Estimated by a model fitted to DFT

- zinc blende ZnSe (space group F-43m), migration of the titanium interstitial, net charge +4: ML-predicted HSE06 migration barrier 1.8 eV
- zinc blende GaSb (space group F-43m), migration of the tungsten interstitial, net charge 0: ML-predicted r2SCAN migration barrier 1.04 eV
- rhombohedral YOF (space group R-3m), migration of the arsenic interstitial, triply positive: ML-estimated r2SCAN migration barrier 1.87 eV
- SiO2 (space group P3221), S migration by the interstitial mechanism, α-quartz, charge +2: ML-estimated HSE06 migration barrier 0.97 eV
- InGaAs2 (space group P-4m2), Si migration by the interstitial mechanism, ordered zinc-blende, charge 0: estimated r2SCAN migration barrier 0.56 eV
- rutile SnO$_2$ (space group P4$_2$/mnm), migration of the iron interstitial, triply positive: ML-estimated r2SCAN migration barrier 0.53 eV
- rock salt MgO (space group Fm-3m), migration of the copper interstitial, doubly positive: ML-predicted HSE06 migration barrier 0.64 eV
- rhombohedral LiTaO$_3$ (space group R3c), migration of the arsenic interstitial, net charge +5: ML-predicted HSE06 migration barrier 2.45 eV
- SrTiO3 (space group I4/mcm), Mo migration by the interstitial mechanism, tetragonal, charge +2: ML-r2SCAN migration barrier 1.78 eV
- Al2O3 (space group R-3c), Mn migration by the interstitial mechanism, corundum, charge 0: surrogate r2SCAN migration barrier 2.34 eV
- La2O3 (space group P-3m1), S migration by the vacancy mechanism, hexagonal, on O's site, paired with a vacancy of O, charge -2: ML-estimated HSE06 migration barrier 2.98 eV
- 3C-SiC (space group F-43m), migration of the tantalum interstitial, doubly positive: estimated r2SCAN migration barrier 1.87 eV
- ZrO2 (space group P42/nmc), Ag migration by the interstitial mechanism, tetragonal, charge 0: estimated r2SCAN migration barrier 1.27 eV
- GaP (space group F-43m), Br migration by the interstitial mechanism, zinc-blende, charge +1: ML-estimated HSE06 migration barrier 1.31 eV
- bixbyite Y$_2$O$_3$ (space group Ia-3), migration of the scandium interstitial, singly positive: estimated r2SCAN migration barrier 1.71 eV
- cuprite Cu$_2$O (space group Pn-3m), migration of the zirconium interstitial, net charge +4: ML-estimated HSE06 migration barrier 1.07 eV
- rock salt TiN (space group Fm-3m), V$_{\mathrm{N}}$-mediated Y$_{\mathrm{N}}$ diffusion: estimated r2SCAN migration barrier 3.62 eV
- zircon-type HfSiO$_4$ (space group I4$_1$/amd), migration of the titanium interstitial, net charge 0: ML-predicted r2SCAN migration barrier 0.46 eV
- zinc blende BN (space group F-43m), migration of the platinum interstitial, net charge 0: surrogate HSE06 migration barrier 1.46 eV
- rutile GeO$_2$ (space group P4$_2$/mnm), V$_{\mathrm{Ge}}$-mediated Ga$_{\mathrm{Ge}}$ diffusion, net charge -5: ML-r2SCAN migration barrier 2.52 eV
- AlAs (space group F-43m), Ge migration by the interstitial mechanism, zinc-blende, charge -2: estimated HSE06 migration barrier 1.22 eV
- CdTe (space group F-43m), Be migration by the interstitial mechanism, zinc-blende, charge +2: ML-r2SCAN migration barrier 0.66 eV
- WSe2 (space group P63/mmc), P migration by the interstitial mechanism, bulk 2H, charge +1: ML-estimated r2SCAN migration barrier 1.09 eV
- β-Ga$_2$O$_3$ (space group C2/m), migration of the hydrogen interstitial, singly negative: ML-r2SCAN migration barrier 1 eV